Machine-learning estimates, not calculations

## Fm-3m HfB12(100) on R-3c Ga2O3(01-12)
ML-predicted r²SCAN+rVV10 results
remark: this method failed a lab check: work of separation
work of separation: 3.1 J/m²

## F-43m TmNiSb(100) on I-42d AgInTe2(001)
ML-predicted r²SCAN+rVV10 results
work of separation: 1.6 J/m²

## cubic CsCl(100) grown on trigonal TiS₂(0001)
ML-predicted r²SCAN+rVV10 results
work of separation: 0.2 J/m²

## cubic LaRh₂(111) grown on rhombohedral LaAlO₃(101̄1)
ML-predicted r²SCAN+rVV10 results
remark: this method failed a lab check: work of separation
work of separation: 1.9 J/m²

## trigonal Sb₂Te(0001) grown on cubic PbS(111)
ML-predicted r²SCAN+rVV10 results
remark: this method failed a lab check: work of separation
work of separation: 0.3 J/m²

## orthorhombic perovskite NdGaO₃(001) grown on cubic TiPtSn(110)
ML-predicted r²SCAN+rVV10 results
work of separation: 2.1 J/m²

## trigonal TiSe₂(0001) grown on rhombohedral MgB₉N(0001)
ML-predicted r²SCAN+rVV10 results
remark: this method failed a lab check: work of separation
work of separation: 0.8 J/m²

## Cmcm Zr3AlN(021) on P63/mmc Cd(10-11)
ML-predicted r²SCAN+rVV10 results
work of separation: 2.6 J/m²

## I41md TaAs(001) on P4/mcc TaTe4(100)
ML-predicted r²SCAN+rVV10 results
work of separation: 2.2 J/m²

## hexagonal ScB₂(101̄1) grown on hexagonal Sc₂O₂S(0001)
ML-predicted r²SCAN+rVV10 results
remark: this method failed a lab check: work of separation
work of separation: 1.2 J/m²

## tetragonal YB₄(100) grown on orthorhombic PtSi(100)
ML-predicted r²SCAN+rVV10 results
work of separation: 3.3 J/m²

## R-3c LaCuO3(10-14) on Pnma GeSe(001)
ML-predicted r²SCAN+rVV10 results
remark: this method failed a lab check: work of separation
work of separation: 1.4 J/m²

## P63/mmc Os(0001) on I4/mcm Ni2B(110)
ML-predicted r²SCAN+rVV10 results
work of separation: 4.8 J/m²

## C15 PrPt₂(110) grown on trigonal Ta₂C(0001)
ML-predicted r²SCAN+rVV10 results
work of separation: 4.3 J/m²

## body-centered cubic Ta(110) grown on rhombohedral NaTmS₂(101̄4)
ML-predicted r²SCAN+rVV10 results
remark: this method failed a lab check: work of separation
work of separation: 1.9 J/m²

## V(110) on Si3N4(10−10) (β-silicon nitride structure)
ML-predicted r²SCAN+rVV10 results
remark: this method failed its lab check
work of separation: 3.7 J/m²

## hexagonal MoC(101̄0) grown on orthorhombic YGe₃(010)
ML-predicted r²SCAN+rVV10 results
work of separation: 3.8 J/m²

## body-centered cubic W(110) grown on tetragonal ZrH₂(101)
ML-predicted r²SCAN+rVV10 results
work of separation: 3.6 J/m²

## Sn(100) on HfO2(001) (tetragonal zirconia structure)
ML-predicted r²SCAN+rVV10 results
remark: this method failed a lab check: a work of adhesion's change between two substrates
work of separation: 0.5 J/m²

## Im-3m W(100) on Fd-3m YIr2(111)
ML-predicted r²SCAN+rVV10 results
work of separation: 4.6 J/m²

## tetragonal ZnF₂(100) grown on tetragonal GeO₂(100)
ML-predicted r²SCAN+rVV10 results
work of separation: 0.3 J/m²

## P-3m1 HfTe2(0001) on Fd-3m LuIr2(111)
ML-predicted r²SCAN+rVV10 results
work of separation: 1.4 J/m²

## orthorhombic PtGe(001) grown on tetragonal Si₃Ge(110) [diamond structure (100)]
ML-predicted r²SCAN+rVV10 results
remark: this method failed a lab check: work of separation
work of separation: 2.6 J/m²

## Fe(110) on Ta2C(01−11) (anti-CdI2 structure)
ML-predicted r²SCAN+rVV10 results
remark: this method has passed no lab check, and failed one on pairs that react
work of separation: 4.3 J/m²